Estimates, from a fitted model

# ML-estimated formation enthalpy per atom [eV per atom]; ML-estimated fusion temperature [kelvins]; ML-estimated thermal conductivity [W/(cm K)]; ML-estimated Young's modulus [GPa]; ML-estimated highest zone-centre phonon frequency [cm⁻¹]
VAlC (Cmcm) is -0.47 2200 0.33 290 732
LiAgS is -0.78 1200 0.012 57 307
Ta₃Al₂ is -0.28 2300 0.25 270 470
In₆Hg₅Ge₂Se₁₀ is -0.42 830 0.0062 35 249
Ge9PtO20 is -1.80 1300 0.10 180 922
MgSe₃ is -0.70 880 0.016 50 302
LiAl₂H₂N₃ is -1.02 1200 0.08 110 2507
Nd3CrO6 is -3.44 2500 0.026 170 642
GeTa2O6 is -2.68 1700 0.027 180 911
XeO₂ (I4/mmm, #139) is 0.14 430 0.035 31 834
Bi3Te4 (R-3m) is -0.16 840 0.061 47 131
TbOF is -4.21 2400 0.050 180 495
Na2TaF6 is -3.23 950 0.019 50 610
Be₆As₈Ge₃ is -0.23 1400 0.22 140 559
LaTa2ZnGaO9 is -2.93 1700 0.018 160 878
Eu₆GaGe₆I₃O₃₀ is -2.26 1400 0.026 100 867